Rough figures, taken from calculations and perturbed at random

{"compound": "wurtzite ZnO", "system": "N_O-Sn_Zn pair", "method": "approximate HSE06", "charge-conserving binding energy for N_O(-1) + Sn_Zn(+2) → N_O–Sn_Zn(+1) [eV]": 2.41}
{"compound": "wurtzite AlN", "system": "Be-on-Al substitution as a nearest neighbour of the Sc-on-Al substitution", "method": "approximate HSE06", "fixed-charge binding energy for Be_Al(0) + Sc_Al(0) + h⁺ → Be_Al–Sc_Al(+1) [eV]": -0.26}
{"compound": "monoclinic HfO2", "system": "substitutional Zr on the Hf sublattice beside a Ca atom occupying a Hf site", "method": "approximate HSE06", "remark": "the host may rearrange around Ca_Hf–Zr_Hf(0); the host may rearrange around Ca_Hf(0)", "binding energy, neutral complex from neutral partners [eV]": -0.36}
{"compound": "4H-SiC", "system": "nearest-neighbour pair of the N_C substitutional defect and O at a site normally held by C", "method": "approximate HSE06", "binding energy associated with N_C(+1) + O_C(+2) → N_C–O_C(+3) [eV]": -1.16}
{"compound": "zinc-blende GaP", "system": "1NN complex of a vacancy left by a missing Ga atom with one H atom in an interstitial position", "method": "approximate HSE06", "remark": "v_Ga can rearrange into a lower defect", "charge-conserving binding energy for v_Ga(-3) + H_i(+1) → v_Ga–H_i(-2) [eV]": 2.87}
{"compound": "monoclinic ZrO2", "system": "F in place of one O atom paired with substitutional N on the O sublattice", "method": "approximate HSE06", "energy released by the reaction F_O(+1) + N_O(+2) → F_O–N_O(+3) [eV]": -0.21}
{"compound": "diamond-cubic Ge", "space_group": "Fd-3m", "system": "substitutional As on the Ge site paired with P at a site normally held by Ge at nearest-neighbour distance", "method": "approximate HSE06", "energy gain upon As_Ge(+1) + P_Ge(+1) + e⁻ → As_Ge–P_Ge(+1) [eV]": -0.11}
{"compound": "hafnon (HfSiO4)", "system": "H_i interstitial beside the oxygen vacancy", "method": "approximate HSE06", "binding energy (positive if they attract) (v_O(-2) + H_i(-1) → v_O–H_i(-3)) [eV]": 0.52}
{"compound": "wurtzite GaN", "system": "Be occupying one Ga site immediately neighbouring substitutional B on the Ga site", "method": "approximate HSE06", "binding energy of the pair in charge state 0 [eV]": 0.6}
{"compound": "zinc-blende InP", "space_group": "F-43m", "system": "N occupying one P site and a single H interstitial side by side", "method": "approximate HSE06", "binding energy (positive if they attract) (N_P(0) + H_i(+1) + e⁻ → N_P–H_i(0)) [eV]": 1.66}
{"compound": "alpha-Al2O3", "space_group": "R-3c", "system": "vacancy left by a missing O atom and the Hf_Al substitutional defect on neighbouring sites", "method": "approximate HSE06", "complex binding energy for total charge +3 [eV]": -1.36}
{"compound": "bulk 2H-MoS2", "system": "Nb_Mo-V_S complex", "method": "approximate HSE06", "binding energy for E_F pinned at mid-gap [eV]": 0.03}
{"compound": "ceria (CeO2)", "space_group": "Fm-3m", "system": "Sc occupying one Ce site with an empty O lattice site as its nearest neighbour", "method": "approximate HSE06", "remark": "the host may rearrange around Sc_Ce(+2)", "binding energy for E_F pinned at the host's own trapped hole's level [eV]": -0.03}
{"compound": "diamond cubic Si", "space_group": "Fd-3m", "system": "first-neighbour pair formed by C on the Si sublattice and an extra O atom between lattice sites", "method": "approximate HSE06", "neutral-state association energy [eV]": 0.61}
{"compound": "α-quartz SiO2", "system": "vacant silicon site next to a H_i interstitial", "method": "approximate HSE06", "remark": "v_Si–H_i(-1) may not be converged", "binding energy with the Fermi level at mid-gap [eV]": 4.07}
{"compound": "rhombohedral LaAlO3", "system": "Si_Al-V_La complex", "method": "approximate HSE06", "remark": "the host may rearrange around Si_Al–v_La(0)", "energy lowering upon pairing, Si_Al(+1) + v_La(-1) → Si_Al–v_La(0) [eV]": -0.17}
{"compound": "cubic In2O3", "system": "nearest-neighbor pair of a Si_In substitution and substitutional Si on the In sublattice", "method": "approximate HSE06", "binding energy for Si_In(+1) + Si_In(+1) + h⁺ → Si_In–Si_In(+3) [eV]": 0.4}
{"compound": "crystalline InGaZnO4, with Ga and Zn ordered in rows", "system": "Mg_Zn-Zn_Ga complex", "method": "approximate HSE06", "E_B (neutral) [eV]": -0.16}
{"compound": "HfZrO4", "space_group": "Pc", "system": "single Y atom replacing Hf with Ta on the Hf sublattice as its nearest neighbour, an ordered alloy", "method": "approximate HSE06", "binding energy (positive if they attract) (Ta_Hf(+1) + Y_Hf(0) → Ta_Hf–Y_Hf(+1)) [eV]": -0.18}
{"compound": "rutile TiO2", "space_group": "P42/mnm", "system": "Nb_Ti substitution beside a F atom occupying an O site", "method": "approximate HSE06", "remark": "sensitive to the host's soft mode", "defect-pair binding energy for F_O(+1) + Nb_Ti(+1) → F_O–Nb_Ti(+2) [eV]": 0.19}
{"compound": "rock-salt MgO", "system": "one Ti atom in place of a host Mg atom with Ga on the Mg sublattice as its nearest neighbour", "method": "approximate HSE06", "binding energy (positive if they attract) (Ga_Mg(+1) + Ti_Mg(0) → Ga_Mg–Ti_Mg(+1)) [eV]": 0.27}
{"compound": "monoclinic Ga2O3", "system": "nearest-neighbour pair of the F-on-O substitution and Li substituting for Ga", "method": "approximate HSE06", "binding energy (positive if they attract) (F_O(+1) + Li_Ga(+1) → F_O–Li_Ga(+2)) [eV]": 0.17}
{"compound": "ZB GaAs", "system": "Cu on Ga's site next to Ga on As's site", "method": "approximate HSE06", "remark": "Cu_Ga–Ga_As can rearrange into a lower defect", "binding energy of the -1 complex [eV]": 1.24}
{"compound": "wurtzite BeO", "system": "Li_Be-V_O complex", "method": "approximate HSE06", "remark": "some electrons of Li_Be–v_O(-4) may be the host's own; Li_Be–v_O(-4) has rearranged away from the named sites; Li_Be–v_O(-4) may not be converged; v_O(-3) has rearranged away from the named sites", "binding energy of the complex formed via Li_Be(-1) + v_O(-3) → Li_Be–v_O(-4) [eV]": -1.36}